| Crystal | Method | Remark | Reversible work per unit area to separate the interface into two free surfaces [J/m²] |
|---|---|---|---|
| Zn(0001) bonded to SnO(001) | ML-r²SCAN+rVV10 | this method failed a lab check | 0.51 |
| Mo(110) bonded to NiSi$_2$(111) | ML-r²SCAN+rVV10 | this method failed a lab check | 3.90 |
| Ti(0001) on La2SiO5(100) (X1 oxyorthosilicate structure) | ML-r²SCAN+rVV10 | this method failed a lab check | 1.79 |
| Ir(111) bonded to TaC(110) | ML-r²SCAN+rVV10 | this method failed a lab check | 5.12 |
| Ta(110) bonded to CaSnO$_3$(001) | ML-r²SCAN+rVV10 | this method failed a lab check | 3.91 |
| Pt(111) bonded to MoB$_2$(01−12) | ML-r²SCAN+rVV10 | this method failed a lab check | 4.16 |
| AgMg(110) bonded to CaF$_2$(110) | ML-r²SCAN+rVV10 | this method failed a lab check | 0.66 |
| AgMg(110) bonded to CaZrO$_3$(001) | ML-r²SCAN+rVV10 | this method failed a lab check | 1.15 |
| Tl(0001) bonded to Ta$_2$O$_5$(110) | ML-r²SCAN+rVV10 | this method failed a lab check | 0.62 |
| Re(0001) bonded to CaTiO$_3$(001) | ML-r²SCAN+rVV10 | this method failed a lab check | 1.49 |
| Pb(001) bonded to NbB(111) | ML-r²SCAN+rVV10 | this method failed a lab check | 1.77 |
| Cr(110) bonded to LiCl(001) | ML-r²SCAN+rVV10 | this method failed a lab check | 0.47 |
| Ce(001) bonded to ReB$_2$(11−20) | ML-r²SCAN+rVV10 | this method failed a lab check | 4.28 |
| K(110) bonded to B-ended NbB$_2$(0001) | ML-r²SCAN+rVV10 | this method failed a lab check | 1.72 |
| Ti(0001) bonded to W$_5$Si$_3$(101) | ML-r²SCAN+rVV10 | this method failed a lab check | 4.93 |
| Pd(001) bonded to Mo-ended Mo$_3$Si(110) | ML-r²SCAN+rVV10 | this method failed a lab check | 4.89 |
| Cd(0001) bonded to YAlO$_3$(001) | ML-r²SCAN+rVV10 | this method failed a lab check | 0.68 |
| NiAl(110) bonded to N-ended MoN(11−20) | ML-r²SCAN+rVV10 | this method failed a lab check | 1.78 |
| Os(0001) bonded to B-ended ReB$_2$(0001) | ML-r²SCAN+rVV10 | this method failed a lab check | 4.01 |
| NiAl(110) on Si-ended La2SiO5(010) (X1 oxyorthosilicate structure) | ML-r²SCAN+rVV10 | this method failed a lab check | 0.92 |
| Ag(001) on VN(001) (rock salt structure) | ML-r²SCAN+rVV10 | this method failed a lab check | 1.35 |
| CuZn(110) bonded to B-ended HfB$_2$(0001) | ML-r²SCAN+rVV10 | this method failed a lab check | 3.66 |
| Li(110) on TiO2(101) (anatase structure) | ML-r²SCAN+rVV10 | this method failed a lab check | 1.78 |
| Rh(001) on Ta2C(0001) (anti-CdI2 structure) | ML-r²SCAN+rVV10 | this method failed a lab check | 6.47 |